Q: What does ML-r2SCAN+rVV10 with HSE06 band edges give for monolayer PtSe2 on Co(10-10) (remark: this method failed a lab check)?
A: The Φ$_{Bn}$ is 1.10 eV.

Q: What does ML-r2SCAN+rVV10 with HSE06 band edges give for the CoSi$_{2}$(110)/single-layer WSe$_{2}$ junction (remark: this method failed a lab check)?
A: The Φ$_{Bn}$ is 0.86 eV.

Task: estimate the ML-r2SCAN+rVV10 with HSE06 band edges result for the PtTe/single-layer ZrS$_{3}$ junction (remark: this method failed a lab check).
Answer: Φ$_{Bn}$ 0.26 eV

Task: estimate the ML-r2SCAN+rVV10 with HSE06 band edges result for the Mo(111)/single-layer PtTe$_{2}$ junction (remark: this method failed a lab check).
Answer: Φ$_{Bn}$ 1.14 eV